interface of GaN with InGaN (6.25% In), coherently strained to (0001)-oriented AlN / ML-HSE06 + SOC (remark: this method failed a lab check) / band offset CBM(In0.0625Ga0.9375N) − CBM(GaN): -0.21 eV
interface of AlGaP (75% Al) with GaAsP (6.25% P), coherently strained to (001)-oriented In0.375Ga0.625As / ML-HSE06 + SOC (remark: this method failed a lab check) / band offset CBM(GaAs0.9375P0.0625) − CBM(Al0.75Ga0.25P): 0.05 eV
interface of InAlP (68.75% In) with In0.875Ga0.125As0.625P0.375, coherently strained to (001)-oriented In0.5625Al0.4375As / ML-HSE06 + SOC (remark: this method failed a lab check) / band offset CBM(In0.875Ga0.125As0.625P0.375) − CBM(In0.6875Al0.3125P): -0.70 eV
Al0.5625Ga0.4375N/In0.25Al0.75N on Al0.8125Ga0.1875N(0001) / ML-HSE06 + SOC (remark: this method failed a lab check) / band offset CBM(In0.25Al0.75N) − CBM(Al0.5625Ga0.4375N): -0.74 eV
interface of AlAsSb (56.25% Sb) with InAlAs (68.75% In), coherently strained to (001)-oriented InP / ML-HSE06 + SOC (remark: this method failed a lab check) / band offset CBM(In0.6875Al0.3125As) − CBM(AlAs0.4375Sb0.5625): -0.65 eV
In0.625Ga0.375As0.9375P0.0625/In0.625Ga0.375As0.1875P0.8125 on InAs0.625P0.375(001) / ML-HSE06 + SOC (remark: this method failed a lab check) / band offset CBM(In0.625Ga0.375As0.1875P0.8125) − CBM(In0.625Ga0.375As0.9375P0.0625): 0.36 eV
ZnSe/Al0.75Ga0.25As0.75Sb0.25 on GaAs(001) / ML-HSE06 + SOC (remark: this method failed a lab check) / band offset CBM(Al0.75Ga0.25As0.75Sb0.25) − CBM(ZnSe): 0.18 eV
interface of Sn with SiGe (18.75% Ge), coherently strained to (001)-oriented GaAs / ML-HSE06 + SOC (remark: this method failed a lab check) / band offset CBM(Si0.8125Ge0.1875) − CBM(Sn): -0.46 eV
interface of InAlSb (68.75% In) with InAlSb (18.75% In), coherently strained to (001)-oriented In0.8125Al0.1875Sb / ML-HSE06 + SOC (remark: this method failed a lab check) / band offset CBM(In0.1875Al0.8125Sb) − CBM(In0.6875Al0.3125Sb): 0.40 eV
interface of InGaP (50% In) with Al0.125Ga0.875As0.25P0.75, coherently strained to (001)-oriented GaAs / ML-HSE06 + SOC (remark: this method failed a lab check) / band offset CBM(Al0.125Ga0.875As0.25P0.75) − CBM(In0.5Ga0.5P): -0.05 eV
Zn0.1875Cd0.8125Te/In0.875Al0.125Sb on InSb(110) / ML-HSE06 + SOC (remark: this method failed a lab check) / band offset CBM(In0.875Al0.125Sb) − CBM(Zn0.1875Cd0.8125Te): -0.38 eV
Si0.625Ge0.375/Zn0.5Mg0.5Se on Zn0.5Mg0.5Se(001) / ML-HSE06 + SOC (remark: this method failed a lab check) / band offset CBM(Zn0.5Mg0.5Se) − CBM(Si0.625Ge0.375): 0.53 eV
In0.4375Ga0.5625As/In0.8125Al0.1875As on GaAs(001) / ML-HSE06 + SOC (remark: this method failed a lab check) / band offset CBM(In0.8125Al0.1875As) − CBM(In0.4375Ga0.5625As): 0.02 eV
interface of GaAsP (6.25% P) with AlGaAs (87.5% Al), coherently strained to (001)-oriented GaAs / ML-HSE06 + SOC (remark: this method failed a lab check) / band offset CBM(Al0.875Ga0.125As) − CBM(GaAs0.9375P0.0625): 0.12 eV
interface of SiSn (12.5% Sn) with SiGe (21.875% Ge), coherently strained to (110)-oriented AlAs / ML-HSE06 + SOC (remark: this method failed a lab check) / band offset CBM(Si0.78125Ge0.21875) − CBM(Si0.875Sn0.125): -0.04 eV
interface of Zn0.0625Mg0.9375S0.5625Se0.4375 with In0.5625Al0.4375As0.6875Sb0.3125, coherently strained to (001)-oriented GaAs / ML-HSE06 + SOC (remark: this method failed a lab check) / band offset CBM(In0.5625Al0.4375As0.6875Sb0.3125) − CBM(Zn0.0625Mg0.9375S0.5625Se0.4375): -0.39 eV
In0.6875Al0.3125As0.625P0.375/In0.5Al0.5As0.875Sb0.125 on InP(001) / ML-HSE06 + SOC (remark: this method failed a lab check) / band offset CBM(In0.5Al0.5As0.875Sb0.125) − CBM(In0.6875Al0.3125As0.625P0.375): 0.08 eV
interface of InAs with InGaAs (37.5% In), coherently strained to (001)-oriented GaAs / ML-HSE06 + SOC (remark: this method failed a lab check) / band offset CBM(In0.375Ga0.625As) − CBM(InAs): 0.28 eV
Hg0.25Zn0.75S0.125Te0.875/AlAs0.125Sb0.875 on GaSb(001) / ML-HSE06 + SOC (remark: this method failed a lab check) / band offset CBM(AlAs0.125Sb0.875) − CBM(Hg0.25Zn0.75S0.125Te0.875): 0.52 eV
Zn0.3125Cd0.6875Se/GaP0.1875Sb0.8125 on GaSb(110) / ML-HSE06 + SOC (remark: this method failed a lab check) / band offset CBM(GaP0.1875Sb0.8125) − CBM(Zn0.3125Cd0.6875Se): 0.37 eV
interface of InAlP (25% In) with SiGe (53.125% Ge), coherently strained to (001)-oriented Si / ML-HSE06 + SOC (remark: this method failed a lab check) / band offset CBM(Si0.46875Ge0.53125) − CBM(In0.25Al0.75P): 0.11 eV
interface of GaSb with In0.125Al0.875As0.625Sb0.375, coherently strained to (001)-oriented InP / ML-HSE06 + SOC (remark: this method failed a lab check) / band offset CBM(In0.125Al0.875As0.625Sb0.375) − CBM(GaSb): -0.01 eV
interface of In0.6875Al0.3125As0.125Sb0.875 with In0.1875Al0.3125Ga0.5As0.125Sb0.875, coherently strained to (001)-oriented GaSb / ML-HSE06 + SOC (remark: this method failed a lab check) / band offset CBM(In0.1875Al0.3125Ga0.5As0.125Sb0.875) − CBM(In0.6875Al0.3125As0.125Sb0.875): 0.07 eV
GaAs/In0.6875Al0.3125As0.6875Sb0.3125 on GaAs(001) / ML-HSE06 + SOC (remark: this method failed a lab check) / band offset CBM(In0.6875Al0.3125As0.6875Sb0.3125) − CBM(GaAs): -0.13 eV